According to ML-HSE06 with spin–orbit coupling, InP0.5Sb0.5/AlAs0.125Sb0.875 on InAs(001) (remark: this method failed a lab check) has a conduction band offset (AlAs0.125Sb0.875 relative to InP0.5Sb0.5) of 0.8 eV. According to ML-HSE06 with spin–orbit coupling, AlAs0.625Sb0.375/AlP on GaAs(001) (remark: this method failed a lab check) has a conduction band offset (AlP relative to AlAs0.625Sb0.375) of -0.4 eV.